Estimates for ideal, clean interfaces

{"compound": "tetragonal Ti4O5(101) on a hexagonal Mg(10-11) substrate", "method": "estimated r2SCAN+rVV10", "work of separation [J/m²]": 2.01}
{"compound": "orthorhombic HfTe5(010) on a cubic Ir(110) substrate", "method": "estimated r2SCAN+rVV10", "work of separation [J/m²]": 1.89}
{"compound": "L10 NbIr(110) on a monoclinic ZnAs2(100) substrate", "method": "estimated r2SCAN+rVV10", "remark": "this method failed a lab check: work of separation", "work of separation [J/m²]": 2.43}
{"compound": "monoclinic Ni3Sn4(001) on an AlB2-type YSi2(10-10) substrate", "method": "estimated r2SCAN+rVV10", "work of separation [J/m²]": 2.1}
{"compound": "Pm-3m LaPd3(100) on Fm-3m Ag(110)", "method": "estimated r2SCAN+rVV10", "work of separation [J/m²]": 2.79}
{"compound": "hexagonal SrAgP(10-14) on a tetragonal K2UO4(001) substrate", "method": "estimated r2SCAN+rVV10", "work of separation [J/m²]": 0.49}
{"compound": "cubic Ge(110) on a rhombohedral SrCN2(11-20) substrate", "method": "estimated r2SCAN+rVV10", "work of separation [J/m²]": 0.94}
{"compound": "L12 NbIr3(111) on a fcc Pt(100) substrate", "method": "estimated r2SCAN+rVV10", "work of separation [J/m²]": 5.06}
{"compound": "Im-3m Nb(110) on Pm-3m Ba3SnO(100)", "method": "estimated r2SCAN+rVV10", "work of separation [J/m²]": 1.79}
{"compound": "orthorhombic VB(010) on a hexagonal V2AlC(0001) substrate", "method": "estimated r2SCAN+rVV10", "work of separation [J/m²]": 6.14}
{"compound": "bcc V(110) on a cubic Ar(110) substrate", "method": "estimated r2SCAN+rVV10", "remark": "this method failed a lab check: work of separation", "work of separation [J/m²]": 0.16}
{"compound": "bcc Li(110) on a cubic YP(100) substrate", "method": "estimated r2SCAN+rVV10", "work of separation [J/m²]": 1.08}
{"compound": "trigonal Zr5Te6(10-11) on an orthorhombic TlI(010) substrate", "method": "estimated r2SCAN+rVV10", "remark": "this method failed a lab check: work of separation", "work of separation [J/m²]": 0.26}
{"compound": "orthorhombic BaZnF4(010) on a tetragonal PrOCl(001) substrate", "method": "estimated r2SCAN+rVV10", "work of separation [J/m²]": 0.36}
{"compound": "hexagonal Ho(0001) on a rhombohedral PdCoO2(0001) substrate", "method": "estimated r2SCAN+rVV10", "work of separation [J/m²]": 5.9}
{"compound": "monoclinic Pt3Si(11-1) on a cubic Rb2O(111) substrate", "method": "estimated r2SCAN+rVV10", "remark": "this method failed a lab check: work of separation", "work of separation [J/m²]": 0.81}
{"compound": "monoclinic CoGe(100) on a trigonal MgBr2(0001) substrate", "method": "estimated r2SCAN+rVV10", "remark": "this method failed a lab check: work of separation", "work of separation [J/m²]": 0.24}
{"compound": "monoclinic AlNbO4(110) on a cubic CuCl(110) substrate", "method": "estimated r2SCAN+rVV10", "work of separation [J/m²]": 0.55}
{"compound": "orthorhombic AlGaN2(100) [wurtzite (11-20)] on an orthorhombic Ge2ON2(110) substrate", "method": "estimated r2SCAN+rVV10", "work of separation [J/m²]": 3.35}
{"compound": "orthorhombic Pd7Se4(110) on a tetragonal CaMoO4(101) substrate", "method": "estimated r2SCAN+rVV10", "remark": "this method failed a lab check: work of separation", "work of separation [J/m²]": 0.78}
{"compound": "rutile IrO2(110) on a tetragonal AgYTe2(100) substrate", "method": "estimated r2SCAN+rVV10", "remark": "this method failed a lab check: work of separation", "work of separation [J/m²]": 2.05}
{"compound": "R3m RbIO3(11-20) on I41/a CaZnF4(112)", "method": "estimated r2SCAN+rVV10", "work of separation [J/m²]": 0.73}
{"compound": "cubic BaNbO3(100) on a rock-salt LiF(100) substrate", "method": "estimated r2SCAN+rVV10", "remark": "this method failed a lab check: work of separation", "work of separation [J/m²]": 1.4}
{"compound": "CsCl-type LiTl(111) on an InSe(0001) (P-6m2) substrate", "method": "estimated r2SCAN+rVV10", "remark": "this method failed a lab check: work of separation", "work of separation [J/m²]": 0.58}
{"compound": "P6/mmm TiB2(10-12) on Fd-3m LiZn(110)", "method": "estimated r2SCAN+rVV10", "work of separation [J/m²]": 2.71}
{"compound": "orthorhombic Ba3P4(100) on a cubic FeSi(100) substrate", "method": "estimated r2SCAN+rVV10", "work of separation [J/m²]": 1.98}
{"compound": "orthorhombic Y4C5(110) on a cubic RuAl(110) substrate", "method": "estimated r2SCAN+rVV10", "work of separation [J/m²]": 2.96}
{"compound": "tetragonal ZnSnP2(100) on a cubic Pr2O3(100) substrate", "method": "estimated r2SCAN+rVV10", "work of separation [J/m²]": 1.17}
{"compound": "C15 NdMg2(100) on a tetragonal SrHBr(001) substrate", "method": "estimated r2SCAN+rVV10", "remark": "this method failed a lab check: work of separation", "work of separation [J/m²]": 0.43}
{"compound": "C2/m Ni3Sn4(001) on Cmcm HfSi2(021)", "method": "estimated r2SCAN+rVV10", "work of separation [J/m²]": 2.03}
{"compound": "orthorhombic BaAg2(011) on an AuCu3-type TmIn3(110) substrate", "method": "estimated r2SCAN+rVV10", "work of separation [J/m²]": 1.37}
{"compound": "P42/mnm RuO2(101) on F-43m TiNiSn(110)", "method": "estimated r2SCAN+rVV10", "remark": "this method failed a lab check: work of separation", "work of separation [J/m²]": 3.35}